Estimates for ideal, clean interfaces

estimated r2SCAN+rVV10 run on R-3m PtCoO2(0001) on Fm-3m RbF(100) (remark: this method failed a lab check: work of separation) finished: work of separation = 0.83 J m-2
estimated r2SCAN+rVV10 run on Ca(111) (Fm-3m)/ScB2(11-20) (P6/mmm) finished: work of separation = 2.12 J m-2